amorphous Y45Zr30Al18Hf7 oxide / ML-r2SCAN meta-GGA (remark: a learned potential made the glass) / zero-frequency dielectric constant: 18.8
Zn in Au at 550 K / ML-r2SCAN meta-GGA / grain boundary segregation free energy: -0.18 eV
orthorhombic Rh6Ca5Ge(101) (space group Immm) / ML-r2SCAN meta-GGA / workfunction: 2.84 eV
Fe10Ge3O16 (space group R-3m) / ML-r²SCAN+U (remark: without LO-TO splitting) / highest phonon wavenumber at q = 0 (without LO–TO splitting): 718 cm^-1
β-Ga2O3/β-Al0.5In0.5GaO3 on β-Al0.75In0.25GaO3(010) / an ML model of a dielectric-dependent hybrid with spin–orbit coupling (remark: this method failed a lab check) / valence band offset (β-Ga2O3 relative to β-Al0.5In0.5GaO3): -0.23 eV
triclinic GaLu5S9 (space group P-1), point defect Si(Ga), in the growth environment that most promotes this defect / ML-r²SCAN with HSE06 band edges (remark: further charges may be stable) / formation energy with the Fermi level at midgap: -0.05 eV
monoclinic N6H16MgS8 (space group P2_1/c) / ML-r²SCAN+rVV10 / valence-band hole effective mass: 5.5 m0
orthorhombic GePdGa2(010) (space group Cmcm) / ML-RPBE / E_ad of H using RPBE: 0.20 eV
monoclinic TiH5C3N3 (space group P2_1/c) / ML-r²SCAN+rVV10 / valence-band hole effective mass: 2.11 m0
non-crystalline BMgZnOx (B:Mg:Zn = 63:29:8) / ML-r²SCAN+rVV10 (remark: a learned potential made the glass) / elastic modulus: 69 GPa
hexagonal Co16N7O(10-10) (space group P6/mmm) / ML-r2SCAN meta-GGA / workfunction: 4.73 eV
non-crystalline Ge-W-O-N (cation ratio Ge:W = 87:13, N/(N+O) = 0.84) / ML-r2SCAN meta-GGA (remark: a learned potential made the glass) / zero-frequency dielectric constant: 12.1
tetragonal BaGe10Te9Se8 (space group I-4) / ML-r²SCAN+rVV10 / average electron effective mass: 1.08 m0
triclinic BaPdV2O8 (space group P-1), calculated at 300 K / ML-r2SCAN meta-GGA / lattice thermal conductivity κ_pure of isotopically pure material: 2.53 W/m-K
trigonal V2Rb4O7 (space group P-3m1) / ML-r2SCAN meta-GGA / shear modulus G: 15.9 GPa
B1 KF(100) on a tetragonal SrO2(001) substrate / ML-r²SCAN+rVV10 (remark: this method failed a lab check) / interfacial work of separation: 0.36 J/m2
double perovskite calcium orthotellurate, point defect Cl(O) / ML-r²SCAN with HSE06 band edges (remark: further charges may be stable) / E(0/1-) - E_VBM: 4.03 eV
triclinic SnAlTh4Ca2Cs2As7 (space group P-1) / ML-r2SCAN meta-GGA / average electron effective mass: 0.55 m0
amorphous ZrO2–crystalline Mo3Ni interface / ML-r2SCAN meta-GGA (remark: a learned potential made the glass) / unrelaxed W_sep: 2.77 J/m2
monoclinic ZrEuLi3Te4I (space group C2/c) / ML-r²SCAN+rVV10 / shear modulus G: 16.4 GPa
Mg5Ga2 on an AlN(0001) substrate / ML-r²SCAN with HSE06 band edges (remark: this method failed a lab check) / n-SBH: 2.42 eV
orthorhombic Zr3B(010) (space group Pca2_1) / an ML model of the study of adsorption in HSE06 (starting from r²SCAN's structures) / E_ads(N) from HSE06: -3.01 eV
β-Al1.5In0.5O3/β-Ga2O3 on β-Al0.5Ga1.5O3(010) / an ML model of a dielectric-dependent hybrid with spin–orbit coupling (remark: this method failed a lab check) / conduction band offset (β-Ga2O3 relative to β-Al1.5In0.5O3): -0.79 eV
cubic PdYSb (space group F-43m), point defect N(Sb) / ML-HSE06 hybrid DFT (remark: further charges may be stable) / E(0/1-) - E_VBM: 0.10 eV